Surrogate-model predictions

{"formula": "monoclinic Ga2O3(100) on top of cubic CuI(100)", "xc": "estimated r2SCAN+rVV10", "interface separation energy [J/m^2]": 0.4}
{"formula": "trigonal SiO2(10-10) on top of orthorhombic AlInN2(010) [wurtzite (10-10)]", "xc": "estimated r2SCAN+rVV10", "interface separation energy [J/m^2]": 3.2}
{"formula": "orthorhombic RuGa2(111) on top of orthorhombic GeSe(100)", "xc": "estimated r2SCAN+rVV10", "interface separation energy [J/m^2]": 1}
{"formula": "tetragonal ScVO4(110) on top of rhombohedral BaTiF6(11-20)", "xc": "estimated r2SCAN+rVV10", "interface separation energy [J/m^2]": 0.44}